Estimates, from a fitted model

Columns: ML-estimated band gap E_g [electron-volts]; ML-estimated static dielectric constant; ML-estimated volume per atom [Å³]; ML-estimated bulk modulus [GPa]; ML-estimated ΔH_f [eV/atom]
AgAl<sub>0.7</sub>Ga<sub>0.3</sub>Te<sub>2</sub>: 1.8 9.7 29.6 42.8 -0.40
CuIn0.9Al0.1S2: 1.6 10.4 20.9 70 -0.65
Cs2 S2 Se6 Sn5 Sr1: 1.5 18.9 31.6 21.3 -0.88
K2 Mn1 P2 S6: 2.7 8.0 24.8 21.6 -0.93
Sb<sub>0.89</sub>Cu<sub>0.11</sub>O<sub>2</sub>: 2.4 12.4 12.62 108 -1.47
Al2 Hg8 Mg5 Se10 Te6: 1.3 13.7 28.6 43.1 -0.67
NaRh<sub>0.9</sub>Dy<sub>0.1</sub>O<sub>2</sub>: 1.8 10.6 10.97 127 -1.53
Ge1 Li2 Mg1 Se4: 2.3 8.1 23.9 37.9 -1.05
Ba1 In1 Na1 S3: 3.2 11.5 26.3 35.1 -1.53
Cl1 Fe1 Ni2 O3: 1.9 9.7 12.51 99 -1.37
MnS<sub>3.97</sub>Sn<sub>2</sub>O<sub>0.03</sub>: 1.1 25.1 22.2 37.1 -0.66
Li<sub>0.9</sub>Na<sub>0.1</sub>ScO<sub>2</sub>: 6.1 17.2 10.49 119 -3.28
Cd1 Cu2 Ge1 O1 S3 (#121): 1.9 10.6 18.22 83 -0.68
Bi1 Cl7 La2 Te1: 2.4 14.4 28.9 35.9 -2.03
B0.98Al0.02H3: 7.6 3.75 9.71 6.0 0.02
Co1 O4 Ta1: 2.2 15.7 10.87 199 -2.32
Cs<sub>3</sub>Sb<sub>1.5</sub>As<sub>0.5</sub>I<sub>9</sub>: 1.9 14.7 45.3 12.6 -0.93
Lu<sub>0.34</sub>Pr<sub>0.66</sub>VO<sub>4</sub>: 3.4 11.7 14.07 119 -3.13
Tb8Br2O11: 5.0 12.7 16.51 114 -3.72
potassium hexachlorohafnate: 5.1 7.9 27.8 15.6 -2.27
P42/mnm Sn0.7Hf0.3O2: 4.3 14.8 11.97 210 -2.55
Cr1 F6 Ir1: 2.7 5.3 12.03 39.6 -2.15
HgS0.95Te0.05: 1.0 22.2 25.1 54 -0.24
Ag2 Nd2 Sb2 Se9: 1.1 26.3 25.4 50 -0.85
La<sub>2</sub>Cd<sub>0.8</sub>Ba<sub>0.2</sub>S<sub>4</sub>: 2.5 19.7 24.3 67 -2.08
K<sub>2</sub>SnI<sub>5.1</sub>Br<sub>0.9</sub>: 1.5 9.6 40.7 11.6 -1.04
Br6 Cd1 Cs4: 4.8 6.3 40.3 12.2 -1.86
Cu1 Pd1 S4 Zn2: 1.4 11.5 18.84 78 -0.66
Zn<sub>0.84</sub>Co<sub>0.16</sub>O: 3.3 8.9 11.94 145 -1.72
Al<sub>0.25</sub>Ge<sub>1.75</sub>PbTe<sub>4</sub>: 0.60 42.5 31.2 26.7 -0.27
RbBi<sub>0.8</sub>Sb<sub>0.2</sub>Se<sub>2</sub>: 0.8 36.3 32.1 30.3 -0.75
Cs<sub>2</sub>SnI<sub>5.35</sub>Br<sub>0.65</sub>: 1.3 9.1 43.8 10.7 -1.10